Rough figures, taken from calculations and perturbed at random

wurtzite ZnO, +4 state of Zr interstitial; approximate r2SCAN (remark: In r2SCAN another form that isn't compact lies up to 0.4 eV below the one that the barrier counts from); migration energy (within the (0 0 1) plane) 1.9 eV